Machine-learning estimates for materials that may not exist (not simulated directly)

Sb on Ge's site in CoGeAsP (space group Cc) was studied in ML-DD-RSH-CAM (remark: further charges may be stable), where its (0/1+) thermodynamic transition level above the valence band edge equals 0.8 eV.
Within ML-r2SCAN with HSE06 band edges, an interstitial copper atom in CaH2 (calcium hydride) (space group Pnma) (remark: further charges may be stable) is found to have a (0/1+) thermodynamic transition level above the valence band edge of 3.5 eV.